These calculated values have been blurred a little, so none is exact.

What does approximate HSE06 give for the barrier to long-range migration in three dimensions of interstitial H (H(i)) diffusion in cubic carbon (Fd-3m, #227, diamond-cubic, q=-1)? 2.74 eV.
For the migration barrier in the (0 0 1) plane for interstitial In (In(i)) diffusion in trigonal lanthanum oxide (P-3m1, #164, hexagonal, q=+1), the approximate r²SCAN value is about 0.41 eV.
When the Cu–vacancy pair moving on the Ca sublattice in cubic calcium fluoride (Fm-3m, #225, fluorite-type, q=-2, unpaired electrons: 1) is treated with approximate HSE06, the barrier to long-range migration in three dimensions is about 1.93 eV.
Result for interstitial Al (Al(i)) diffusion in cubic boron nitride (F-43m, #216, zinc-blende, q=+3), approximate r²SCAN level, barrier to long-range migration in three dimensions: about 2.6 eV.
In the case of interstitial Ta (Ta(i)) diffusion in tetragonal zirconium silicate (I4_1/amd, #141, zircon-type, q=+5), the migration barrier height along [0 0 1] from approximate r²SCAN is about 2.00 eV.
The entry for the Mn–vacancy pair moving on the Pt sublattice in platinum (remark: In r2SCAN the guest polarises the host, so that the supercell has 16 Bohr magnetons at the lowest form, and 8 at the saddle) records the approximate r²SCAN barrier to long-range migration in three dimensions as about 1.7 eV.
We report the approximate r²SCAN barrier to long-range migration in three dimensions for interstitial Cu (Cu(i)) diffusion in magnesium oxide (q=+1) as 0.5 eV.
According to approximate r²SCAN, the barrier to long-range migration in three dimensions for Ti migration by the interstitial mechanism in AlAs (F-43m, zinc-blende, charge +1, unpaired electrons: 3) equals about 2.11 eV.
For the migration barrier in the (0 0 1) plane of Mn migration by the interstitial mechanism in WS2 (P63/mmc, bulk 2H, charge 0, unpaired electrons: 3) (remark: In r2SCAN, at the highest saddle, 1.0 electrons are in levels that lie above the host's conduction edge or under 0.15 eV below it, so they may be the host's, and the defect may not hold this charge there), approximate HSE06 yields 0.49 eV.
Entry for Br migration by the interstitial mechanism in InGaAs2 (P-4m2, ordered zinc-blende, charge +1): approximate HSE06 migration barrier in the (0 0 1) plane = 1.54 eV.
[approximate r²SCAN] The barrier to long-range migration in three dimensions for the P–vacancy pair moving on the Te sublattice in zinc telluride (q=+1) is about 2.17 eV.
Next is interstitial Ag (Ag(i)) diffusion in tetragonal hafnium silicate (I4_1/amd, #141, zircon-type, q=0, unpaired electrons: 1), where approximate HSE06 puts the migration barrier height along [0 0 1] at about 0.07 eV.
Question: For H migration by the interstitial mechanism in SiC (F-43m, 3C, charge +1), what is the barrier to long-range migration in three dimensions in approximate HSE06? Answer: about 0.32 eV.
